Surrogate-model predictions

* HfZrO4 (Pc), B_Hf-N_O complex, an ordered alloy: surrogate HSE06 association energy for B_Hf(-1) + N_O(-1) → B_Hf–N_O(-2) 0.21 eV
* Al2O3, Ta interstitial in charge state +2, θ-phase: ML-predicted r2SCAN rate-limiting migration barrier 1.42 eV
* 4H-SiC, complex of one B atom in place of a host Si atom and Au on the C sublattice at nearest-neighbour separation: ML-HSE06 (remark: shallow levels aren't counted) -1/-2 ionization level above the VBM 2.29 eV
* fluorite-type NiSi2, Li_Ni bound to a nearest-neighbour Ni vacancy: ML-predicted r2SCAN activation energy for migration 3.24 eV
* diamond cubic Si (Fd-3m), B on Si's site next to vanadium (V, which isn't a vacancy) on Si's site: ML-estimated HSE06 E_b for neutral defects (isolated defects minus complex) 1.11 eV
* zinc-blende GaP (F-43m), complex of substitutional calcium on the gallium sublattice and a V_Ga vacancy: estimated HSE06 (remark: shallow levels aren't counted) 0/-1 level, VBM-referenced 0.61 eV
* zinc-blende InP (F-43m), nearest-neighbor pair of Si replacing an In atom and substitutional Fe on the In sublattice: estimated HSE06 (remark: shallow levels aren't counted) ε(+1/0) referenced to the valence band edge 0.42 eV
* ordered zincblende Si₀.₅Ge₀.₅ (F4̄3m), interstitial vanadium diffusion, neutral: ML-predicted r²SCAN migration barrier 1.39 eV